Approximate values from a learned model for possibly hypothetical materials (not simulated directly)

formula  space group  system  method  remark  result
Fd3̄m Ti₂C(111)/Fd3̄m C(111) interface  -  -  ML-r2SCAN+rVV10  this method failed a lab check  W_sep 6.87 J/m^2
Fe₂GeO₅  #63  -  ML-r2SCAN+U  without LO-TO splitting  maximum zone-center phonon frequency (no LO-TO splitting) 795 cm^-1
Ca8Be7CdTe14S2  R-3m  -  ML-HSE06  -  estimated Eg 1.89 eV
Pm3̄m SrZrO₃(100)/F4̄3m BAs(100) interface  -  -  ML-r2SCAN+rVV10  this method failed a lab check  W_sep 1.78 J/m^2
Ag₁₂Ge₃₇S₅₁ glass  -  -  ML-r2SCAN with HSE06's shift  a learned potential made the glass; this method failed a lab check  estimated band gap energy by the Tauc method 1.26 eV
Bi on BP(110)  -  -  ML-r²SCAN  -  specific interfacial energy 1.61 J/m^2
TiNi on BeTe(110)  -  -  ML-r²SCAN  -  specific interfacial energy 0.48 J/m^2
ZnCd₂MgSe₄  #82  nickel-on-magnesium substitution  ML-r2SCAN+rVV10 with HSE06 band edges  further charges may be stable  (0/−) level relative to the valence band maximum 2.07 eV
Ta₃WSe₈ homobilayer  -  -  ML-r2SCAN+rVV10  this method failed a lab check  work of separation W_sep 0.363 J/m^2
GaCaAs  #129  -  ML-r²SCAN  -  modulus of rigidity 27.8 GPa
C₂H₆N₈O₄  #2  zirconium-on-oxygen substitution  ML-HSE06  further charges may be stable  (0/−) level relative to the valence band maximum 3.40 eV
Au₂Cu₂TaMg₂Sc  #115  -  ML-r²SCAN  -  plasma energy ħω_p 4.16 eV
Sr3Ti on amorphous Al2O3  -  -  ML-r²SCAN  a learned potential made the glass; this method failed a lab check  effective work function 3.29 eV
Sn₃FeSc₂  #6  -  ML-PBEsol  -  ρ(300 K) 78 μΩ·cm
BaGeIrO₆  #149  -  ML-HSE06  -  high-frequency relative permittivity 4.73
Sc4MgCu2Si  R-3m  -  ML-r²SCAN  -  plasma energy ħω_p 2.87 eV